Rough figures, taken from calculations and perturbed at random

- orthorhombic disilicon dinitride oxide in Cmc2$_{1}$, vacancy-mediated As diffusion on the N sublattice, orthorhombic, q=+1: approximate DFT-HSE06 (remark: The program warned of excitonic_instability at the lowest form or on the highest hop, so an electronic state may not be the lowest; At the highest saddle the closed shell isn't the lowest electronic state) energy barrier for migration along [0 0 1] 4.57 eV
- alpha-aluminum oxide in R$\bar{3}$c, N$_\text{O}$-N$_\text{O}$: approximate DFT-HSE06 binding energy of the complex (neutral defects, positive if bound) 0.82 eV
- cubic boron nitride, C$_\text{N}$-C$_\text{B}$: approximate DFT-HSE06 binding energy of the complex ((C$_\text{B}$–C$_\text{N}$)$^{×}$ from C$_\text{B}^{•}$ + C$_\text{N}$′, positive if bound) 2.14 eV
- gallium arsenide, N$_\text{As}$-Mg$_\text{Ga}$: approximate DFT-HSE06 binding energy of the complex ((Mg$_\text{Ga}$–N$_\text{As}$)′ from Mg$_\text{Ga}$′ + N$_\text{As}^{×}$, positive if bound) 0.65 eV